Machine-learning estimates, not calculations

Crystal  Space group  Case  Method  Result
3C-GaP  -  defect pair of an aluminum substitutional on gallium and an yttrium substitutional on gallium  ML-HSE06  E_bind for (Al_{Ga}–Y_{Ga})[0] from Al_{Ga}[0] + Y_{Ga}[0] (positive if bound) 0.03 eV
zincblende GaAs  -  defect pair of lithium at an interstitial site and nitrogen at an interstitial site  ML-estimated HSE06  E_bind for (Li_{i}–N_{i})[+1] from Li_{i}[+1] + N_{i}[0] (positive if bound) 0.38 eV
cubic BAs  F-43m  Ta on B's site next to W on B's site  ML-predicted HSE06  E_bind for neutral defects (positive if bound) 0.53 eV
4H-SiC  -  defect pair of a vacant silicon site and lithium at an interstitial site  surrogate HSE06  E_bind for (Va_{Si}–Li_{i})[+1] from Va_{Si}[0] + Li_{i}[+1] (positive if bound) 1.35 eV
α-Ge  -  defect pair of beryllium at an interstitial site and lithium at an interstitial site  ML-HSE06  E_bind for neutral defects (positive if bound) 0.51 eV
2H-MoS2  -  defect pair of a lithium substitutional on molybdenum and carbon at an interstitial site  ML-estimated HSE06  E_bind for (Li_{Mo}–C_{i})[-1] from Li_{Mo}[-2] + C_{i}[+1] (positive if bound) 3.28 eV
diamond cubic Si  Fd-3m  defect pair of cobalt at an interstitial site and nitrogen at an interstitial site  estimated HSE06  E_bind for E_F at midgap (positive if bound) 1.27 eV
monoclinic HfO2  -  defect pair of an aluminum substitutional on hafnium and an iodine substitutional on oxygen  ML-HSE06  E_bind for E_F at midgap (positive if bound) 2.04 eV
2H-WSe2  -  defect pair of a vacant tungsten site and carbon at an interstitial site  ML-predicted HSE06  E_bind for E_F at the VBM (positive if bound) 2.15 eV
monoclinic ordered Hf0.5Zr0.5O2  Pc  defect pair of a scandium substitutional on zirconium and a tungsten substitutional on hafnium, an ordered alloy  estimated HSE06  E_bind for (Sc_{Zr}–W_{Hf})[0] from Sc_{Zr}[-1] + W_{Hf}[+1] (positive if bound) 0.3 eV
alpha-quartz SiO2  P3221  defect pair of a sodium substitutional on silicon and a scandium substitutional on silicon  surrogate HSE06  E_bind for (Na_{Si}–Sc_{Si})[-3] from Na_{Si}[-2] + Sc_{Si}[-1] (positive if bound) -0.77 eV
sinoite (Si2N2O)  -  defect pair of a chlorine substitutional on nitrogen and a hafnium substitutional on silicon  ML-HSE06  E_bind for (Cl_{N}–Hf_{Si})[0] from Cl_{N}[0] + Hf_{Si}[0] (positive if bound) 0.92 eV
cubic diamond (C)  -  defect pair of aluminum at a substitutional site and niobium at a substitutional site  ML-predicted HSE06  E_bind for (Al_{C}–Nb_{C})[-2] from Al_{C}[-1] + Nb_{C}[-1] (positive if bound) -0.76 eV
theta-Al2O3  C2/m  defect pair of an indium substitutional on aluminum and a sulfur substitutional on oxygen  estimated HSE06  E_bind for (In_{Al}–S_{O})[+2] from In_{Al}[0] + S_{O}[+2] (positive if bound) 0.26 eV
monoclinic ZrO2  P21/c  defect pair of a boron substitutional on zirconium and nitrogen at an interstitial site  ML-predicted HSE06  E_bind for Fermi level at the host's own trapped hole's level (positive if bound) 2.63 eV
tetragonal SrTiO3  I4/mcm  Ba on Ti's site next to interstitial N  surrogate HSE06  E_bind for (Ba_{Ti}–N_{i})[+1] from Ba_{Ti}[-1] + N_{i}[+2] (positive if bound) 0.46 eV
cubic CdTe  -  defect pair of a silver substitutional on cadmium and copper at an interstitial site  ML-predicted HSE06  E_bind for neutral defects (positive if bound) 1.82 eV
wurtzite AlN  P63mc  As on N's site next to Hf on Al's site  estimated HSE06  E_bind for (As_{N}–Hf_{Al})[+2] from As_{N}[+1] + Hf_{Al}[+1] (positive if bound) -0.45 eV
HfSiO4  I41/amd  Mg on Hf's site next to Zr on Hf's site  ML-estimated HSE06  E_bind for E_F at midgap (positive if bound) 0.05 eV
beta-Ga2O3  C2/m  Si on Ga's site next to interstitial Ni  surrogate HSE06  E_bind for (Si_{Ga}–Ni_{i})[+3] from Si_{Ga}[+1] + Ni_{i}[+2] (positive if bound) -0.78 eV
fluorite CaF2  -  defect pair of a silicon substitutional on calcium and a strontium substitutional on calcium  ML-predicted HSE06  E_bind for (Si_{Ca}–Sr_{Ca})[+2] from Si_{Ca}[+2] + Sr_{Ca}[0] (positive if bound) 0.37 eV
zincblende BN  -  defect pair of a gallium substitutional on boron and hydrogen at an interstitial site  estimated HSE06  E_bind for neutral defects (positive if bound) 0.39 eV
wurtzite BeO  P63mc  La on Be's site next to Si on O's site  ML-predicted HSE06  E_bind for E_F at the CBM (positive if bound) 0.55 eV
cubic InP  F-43m  defect pair of a silicon substitutional on phosphorus and a zinc substitutional on indium  ML-predicted HSE06  E_bind for (Si_{P}–Zn_{In})[-1] from Si_{P}[-1] + Zn_{In}[-1] + h⁺ (positive if bound) 0.12 eV
alpha-SnO  -  defect pair of a hafnium substitutional on tin and lithium at an interstitial site  ML-estimated HSE06  E_bind for neutral defects (positive if bound) 0.06 eV
zincblende Si0.5Ge0.5  -  defect pair of an oxygen substitutional on germanium and a phosphorus substitutional on silicon, an ordered alloy  ML-HSE06  E_bind for (O_{Ge}–P_{Si})[+1] from O_{Ge}[0] + P_{Si}[+1] (positive if bound) 1.05 eV
zincblende AlAs  -  defect pair of a chlorine substitutional on arsenic and a chlorine substitutional on arsenic  estimated HSE06  E_bind for (Cl_{As}–Cl_{As})[+1] from Cl_{As}[0] + Cl_{As}[+1] (positive if bound) 0.78 eV
anatase TiO2  I41/amd  Fe on Ti's site next to Te on O's site  estimated HSE06  E_bind for neutral defects (positive if bound) 1.1 eV
argutite (GeO2)  -  defect pair of a carbon substitutional on oxygen and manganese at an interstitial site  surrogate HSE06  E_bind for (C_{O}–Mn_{i})[+7] from C_{O}[+4] + Mn_{i}[+3] (positive if bound) -2.02 eV
InGaZnO4  P2/m  Na on Zn's site next to Y on Ga's site, an ordered alloy  estimated HSE06  E_bind for (Na_{Zn}–Y_{Ga})[+1] from Na_{Zn}[+1] + Y_{Ga}[0] (positive if bound) 0.22 eV
β-Si3N4  P63/m  Zr on Si's site next to interstitial H  ML-HSE06  E_bind for E_F at the VBM (positive if bound) 0.31 eV
bixbyite In2O3  Ia-3  defect pair of an iron substitutional on indium and fluorine at an interstitial site  estimated HSE06  E_bind for (Fe_{In}–F_{i})[-1] from Fe_{In}[0] + F_{i}[-1] (positive if bound) 0.02 eV